Crystal  Symmetry  System  Theory  Remark  Result
Tb2Pd2Pb  P4/mbm  -  ML-r2SCAN  -  ratio of bulk to shear moduli (K/G) 2.9
SrMgTi2O6  Pmc2_1  V_Ti center, at the allowed chemical potentials that minimize its formation energy  ML-r2SCAN with HSE06 band edges  further charges may be stable  charge-state +2 formation energy (E_F at the VB maximum) 3.2 eV